# Values estimated by a neural network for possibly hypothetical materials (not first-principles results)

With ML-r2SCAN meta-GGA, we obtain for Mg$_2$Si$_3$B$_2$Ir$_3$W$_5$(114) surface (space group Immm) an adsorption energy of H by r2SCAN of -0.90 eV. Calculations on the (11-20) surface of Ta7B8S8 (space group P3m1) with ML-RPBE yield an adsorption energy of H by RPBE of -0.74 eV. Calculations on the (105) surface of La-Y-Fe compound LaY$_2$Fe$_2$ (space group I4/mmm) with ML-RPBE yield an adsorption energy of C by RPBE of 1.23 eV. Calculations on the (110) surface of SrZnSnO4 (space group Imma) with ML-r2SCAN meta-GGA yield an adsorption energy of S by r2SCAN of 0.24 eV. Calculations on the (001) surface of Ba2Ir (space group C2/m) with ML-RPBE yield an adsorption energy of C by RPBE of 3.26 eV. Calculations on Ba$_2$LaEu$_3$Fe$_6$As$_{10}$(111) surface (space group Pm$\bar{3}$m) with an ML model of the study of adsorption in HSE06+D4 (starting from r2SCAN's structures) yield an adsorption energy of H2O by HSE06+D4 of -0.86 eV. With ML-r2SCAN meta-GGA, we obtain for the (110) surface of La-Pt-Cr compound La$_2$Pt$_2$Cr (space group C2/c) an adsorption energy of CH3 by r2SCAN of 0.13 eV. With ML-RPBE, we obtain for the (001) surface of RhMoO2 (space group P2/c) an adsorption energy of NH2 by RPBE of -0.05 eV. Calculations on the (1-21) surface of ZrIn2NiTeO9 (space group P1) with ML-r2SCAN meta-GGA yield an adsorption energy of NH3 by r2SCAN of -1.57 eV. Calculations on SrIr$_2$B$_2$C(112) surface (space group I4/mmm) with ML-RPBE yield an adsorption energy of H by RPBE of -0.80 eV. With an ML model of the study of adsorption in HSE06 (starting from r2SCAN's structures), we obtain for the (01$\bar{1}$8) surface of osmium technetium nitride (OsTc$_5$N$_3$) (space group R3m) an adsorption energy of H by HSE06 of -0.95 eV. With an ML model of the study of adsorption in HSE06+D4 (starting from r2SCAN+rVV10's structures), we obtain for the (0001) surface of Cr-Zn-Ga compound CrZn$_8$Ga (space group P$\bar{6}$m2) an adsorption energy of O by HSE06+D4 of 0.17 eV.